# Properties predicted by machine learning for possibly hypothetical materials (not simulated directly)

When Au(111) on Li2CO3(001) (zabuyelite structure) is calculated with ML-r²SCAN+rVV10 (remark: this method failed a lab check), the metal–substrate work of adhesion Wa (not exceeding 2σ_metal) is 0.424 J m-2.
When orthorhombic Cd₂ZnTe₂Se (Imm2, #44) is calculated with ML-r²SCAN, the largest frequency gap in the phonon band structure is 2 cm^-1.